Approximate values from a learned model (not simulated directly)

Formula; Functional; Remark; Result
film of rhombohedral KErTe2(10-14) on hexagonal molybdenum disulfide (0001); ML-r²SCAN+rVV10 with HSE06 band edges; 4f levels left out; valence band offset of KErTe2 with respect to MoS2 0.96 eV
film of monoclinic neodymium niobate (22-1) on cubic xenon(100); ML-r²SCAN+rVV10 with HSE06 band edges; 4f levels left out; valence band offset of NdNbO4 with respect to Xe 0.43 eV
film of tetragonal barium peroxide (001) on cubic silicon(110); ML-r²SCAN+rVV10 with HSE06 band edges; -; valence band offset of BaO2 with respect to Si -0.64 eV
film of monoclinic ditellurium pentoxide (10-1) on monoclinic scandium niobate (010); ML-r²SCAN+rVV10 with HSE06 band edges; -; valence band offset of Te2O5 with respect to ScNbO4 0.20 eV
film of orthorhombic scandium(III) telluride (001) on tetragonal CaGeN2(001); ML-r²SCAN+rVV10 with HSE06 band edges; -; valence band offset of Sc2Te3 with respect to CaGeN2 1.62 eV
film of tetragonal lanthanum copper oxyselenide (102) on tetragonal AlGaAs2(112) [zincblende (110)]; ML-r²SCAN+rVV10 with HSE06 band edges; -; valence band offset of LaCuOSe with respect to AlGaAs2 -0.16 eV
P63mc GaN(11-20) on P-4m2 Ga2AsP(100) [zincblende (110)], fit 2; ML-r²SCAN+rVV10 with HSE06 band edges; -; valence band offset of GaN with respect to Ga2AsP -1.48 eV
P63/mmc InSe(0001) on R-3m KHoS2(0001); ML-r²SCAN+rVV10 with HSE06 band edges; 4f levels left out; valence band offset of InSe with respect to KHoS2 -1.27 eV
I4/mmm K2MgH4(001) on Pm-3m BaSnO3(100); ML-r²SCAN+rVV10 with HSE06 band edges; -; valence band offset of K2MgH4 with respect to BaSnO3 0.05 eV
R-3m TlSbTe2(10-14) on P21/c As2S3(010); ML-r²SCAN+rVV10 with HSE06 band edges; -; valence band offset of TlSbTe2 with respect to As2S3 1.81 eV
film of rhombohedral Ba3As2O8(0001) on PdWO4(010) (Pnna); ML-r²SCAN+rVV10 with HSE06 band edges; -; valence band offset of Ba3As2O8 with respect to PdWO4 -1.09 eV
Cm B4C(010) on Fm-3m Na2Se(111); ML-r²SCAN+rVV10 with HSE06 band edges; -; valence band offset of B4C with respect to Na2Se 0.66 eV
film of cubic zinc telluride (110) on orthorhombic beryllium silicon nitride (010); ML-r²SCAN+rVV10 with HSE06 band edges; -; valence band offset of ZnTe with respect to BeSiN2 2.12 eV
film of tetragonal lanthanum oxychloride (001) on cubic magnesium silicide (111); ML-r²SCAN+rVV10 with HSE06 band edges; -; valence band offset of LaOCl with respect to Mg2Si -4.86 eV
film of rhombohedral calcium stannate (01-12) on rhombohedral NaInS2(10-11); ML-r²SCAN+rVV10 with HSE06 band edges; -; valence band offset of CaSnO3 with respect to NaInS2 -1.25 eV
film of rhombohedral potassium lanthanum sulfide (10-14) on cubic argon(100); ML-r²SCAN+rVV10 with HSE06 band edges; -; valence band offset of KLaS2 with respect to Ar 5.70 eV
film of cubic xenon(100) on rhombohedral sodium yttrium sulfide (0001), fit 3; ML-r²SCAN+rVV10 with HSE06 band edges; -; valence band offset of Xe with respect to NaYS2 -3.96 eV
film of tetragonal barium tungstate (101) on tetragonal cadmium diarsenide (110); ML-r²SCAN+rVV10 with HSE06 band edges; -; valence band offset of BaWO4 with respect to CdAs2 -3.56 eV
P63/mmc MoTe2(0001) on I-42m Cu2HgSiTe4(001); ML-r²SCAN+rVV10 with HSE06 band edges; -; valence band offset of MoTe2 with respect to Cu2HgSiTe4 -0.61 eV
film of hexagonal silicon nitride (0001) on indium monoselenide (0001) (P63/mmc); ML-r²SCAN+rVV10 with HSE06 band edges; -; valence band offset of Si3N4 with respect to InSe 0.00 eV
film of orthorhombic thorium disulfide (100) on tetragonal barium tungstate (001); ML-r²SCAN+rVV10 with HSE06 band edges; -; valence band offset of ThS2 with respect to BaWO4 2.66 eV
P4/nmm NdSF(001) on F-43m InP(110); ML-r²SCAN+rVV10 with HSE06 band edges; 4f levels left out; valence band offset of NdSF with respect to InP -1.50 eV
F-43m InSb(110) on I4/mmm Ba2ZnN2(001); ML-r²SCAN+rVV10 with HSE06 band edges; -; valence band offset of InSb with respect to Ba2ZnN2 -0.11 eV
film of rhombohedral NaScO2(0001) on tetragonal zinc silicon arsenide (100); ML-r²SCAN+rVV10 with HSE06 band edges; -; valence band offset of NaScO2 with respect to ZnSiAs2 -0.17 eV